Estimates from a network trained on simulations for possibly hypothetical materials

## calcium magnesium vanadium oxide (CaMgV4O12) (#19)
ML-r2SCAN meta-GGA results
conduction-band effective mass: 12.6 m_0

## rutile-type IrO2(100) on cubic Mg2Sn(111)
ML-r2SCAN+rVV10 with HSE06 band edges results
remark: this method failed a lab check
φ_Bn: 0.22 eV

## calcium scandium sulfide (CaSc2S4) (#62), Co incorporated on the Sc sublattice
ML-HSE06 hybrid DFT results
remark: further charges may be stable
(+1/0) defect level above the top of the valence band: 0.01 eV

## Al in Mo at 900 K
ML-r2SCAN meta-GGA results
free energy change per solute atom on segregation from the bulk to grain boundaries: -0.22 eV